{"formula": "Cs2AgSrCl5", "sg": "Pmmn", "xc": "ML-r2SCAN+rVV10", "effective hole mass [mₑ]": 2.68}
{"formula": "monolayer GaTe on Ta(110)", "xc": "ML-r2SCAN+rVV10", "ideal work of separation (unrelaxed) [J/m²]": 1.58}
{"formula": "BaF2(111) deposited on LaFeO3(110)", "xc": "ML-r2SCAN+rVV10 with HSE06 band edges", "valence-band offset (film minus the substrate) [eV]": -3.49}
{"formula": "Cd3NpO6", "sg": "R-3", "xc": "ML-DFT (r2SCAN)", "optical dielectric constant calculated with r2SCAN": 4.75}
{"formula": "La3Au on amorphous HfSiO4", "xc": "ML-DFT (r2SCAN)", "remark": "a learned potential made the glass; this method failed a lab check", "effective gate work function φ_m,eff [eV]": 3.69}
{"formula": "Na8InGa4Sn4Pd12Au3", "sg": "C2/c", "xc": "ML-GW (G0W0@r2SCAN)", "predicted energy gap [eV]": 0.40}
{"formula": "Au (gold)", "case": "isolated Cr impurity", "xc": "ML-DFT (r2SCAN)", "ΔH_sol (elemental solute reference) [eV]": -0.25}
{"formula": "Ba2PtGe(10-14) slab", "sg": "R3m", "xc": "ML-DFT (r2SCAN)", "E_surf [J/m²]": 0.40}
{"formula": "ZnSSe (75% Se)/GaAsP (12.5% P) heterojunction, pseudomorphic on GaP(110)", "xc": "ML-HSE06 + spin-orbit coupling", "remark": "this method failed a lab check", "valence-band offset (first layer minus the second layer) [eV]": -1.09}
{"formula": "melt-quenched amorphous boron silicon yttrium oxide (Si/(B+Si+Y) = 0.19, Y/(B+Si+Y) = 0.02)", "xc": "ML-r2SCAN+rVV10", "remark": "a learned potential made the glass", "Young's modulus [GPa]": 32.5}
{"formula": "K2CdO2(121) slab", "sg": "Pbcn", "xc": "ML-r2SCAN+rVV10", "E_surf [J/m²]": 0.62}
{"formula": "β-Al0.75In0.25GaO3/β-Al1.25In0.25Ga0.5O3 heterojunction, pseudomorphic on β-Al1.25In0.25Ga0.5O3(−201)", "xc": "an ML model of a dielectric-dependent hybrid + spin-orbit coupling", "remark": "this method failed a lab check", "conduction-band offset (second layer minus the first layer) [eV]": 0.26}
{"formula": "Hg3F4", "sg": "Cmmm", "xc": "ML-hybrid DFT (HSE06)", "predicted energy gap [eV]": 2.68}
{"formula": "Na2S(111)/AcOBr(001)", "xc": "ML-r2SCAN+rVV10", "remark": "this method failed a lab check", "work of separation [J/m²]": 0.23}
{"formula": "La0.5Bi0.5ScO3/KTa0.5Sb0.5O3 heterojunction, pseudomorphic on BaTiO3(001)", "xc": "an ML model of a dielectric-dependent hybrid + spin-orbit coupling", "remark": "this method failed a lab check", "conduction-band offset (second layer minus the first layer) [eV]": -0.17}
{"formula": "LaScO3/YInO3 heterojunction, pseudomorphic on YInO3(001)", "xc": "an ML model of a dielectric-dependent hybrid + spin-orbit coupling", "remark": "this method failed a lab check", "conduction-band offset (second layer minus the first layer) [eV]": -1.23}